Properties predicted by machine learning.

ML-r2SCAN run on triclinic Sr4Ag2HgCd3V6O24 (P1) finished: non-SOC r2SCAN band gap = 2.40 eV
ML-r2SCAN run on monoclinic PbGa2Br2Cl2 (P21) finished: non-SOC r2SCAN band gap = 2.60 eV
ML-r2SCAN run on rhombohedral Ba2Ca3La6MgO15 (R3) finished: non-SOC r2SCAN band gap = 3.89 eV
ML-r2SCAN run on Sn11H11BrN2O2 (P-1) finished: non-SOC r2SCAN band gap = 1.56 eV